ML-HSE06 gives As₄B₄Ba₃O₂₄V₂ [P-1] an estimated VBM–CBM gap of 4.2 eV.